Machine-learning estimates, not calculations

Crystal  Functional  Remark  Work of separation W_sep [J/m^2]
Fd-3m MgAl2O4(110) on Fm-3m PbS(110)  ML-estimated r2SCAN+rVV10  -  0.91
cubic NiMnSb(111) on a monoclinic Pd₅B₂(100) substrate  ML-estimated r2SCAN+rVV10  -  3.41
rhombohedral Sb(01-15) on a fcc Ag(100) substrate  ML-estimated r2SCAN+rVV10  -  1.12
orthorhombic Ta₅B₆(111) on a fcc Ag(100) substrate  ML-estimated r2SCAN+rVV10  -  2.46
hexagonal LaCu₂(10-11) on a tetragonal LaOF(100) substrate  ML-estimated r2SCAN+rVV10  this method failed a lab check: work of separation  1.25
tetragonal RuIn₃(101) on a cubic SrCl₂(110) substrate  ML-estimated r2SCAN+rVV10  -  0.56
bcc K(100) on an antifluorite Rh₂P(110) substrate  ML-estimated r2SCAN+rVV10  -  1.31
P63/mcm Y5Si3(0001) on R-3m Ca2PI(0001)  ML-estimated r2SCAN+rVV10  this method failed a lab check: work of separation  0.64